Surrogate-model predictions

ε-Cu₁₅Si₄(100)/cubic Tl₂PtCl₆(100) stack by surrogate r2SCAN+rVV10 (remark: this method failed a lab check: work of separation) → ideal work of separation 0.64 J m-2
hexagonal Ti₂InN(0001)/antifluorite Rh₂P(110) stack by surrogate r2SCAN+rVV10 → ideal work of separation 4.74 J m-2
B₂₇-TiB(101)/pyrochlore Bi₂Ru₂O₇(111) stack by surrogate r2SCAN+rVV10 → ideal work of separation 5.3 J m-2
L10 NbIr(101)/rhombohedral As(0001) stack by surrogate r2SCAN+rVV10 → ideal work of separation 2.11 J m-2
hexagonal Ru(0001)/rutile RuO₂(101) stack by surrogate r2SCAN+rVV10 → ideal work of separation 3.04 J m-2
Heusler Co₂FeSi(110)/rutile RuO₂(100) stack by surrogate r2SCAN+rVV10 → ideal work of separation 3.39 J m-2
P6/mmm ZrB2(10-11) on Fm-3m PtSn2(110) by surrogate r2SCAN+rVV10 → ideal work of separation 2.24 J m-2
β-Mo₂N(001)/β-KBiS₂(101̄4) stack by surrogate r2SCAN+rVV10 (remark: this method failed a lab check: work of separation) → ideal work of separation 1.66 J m-2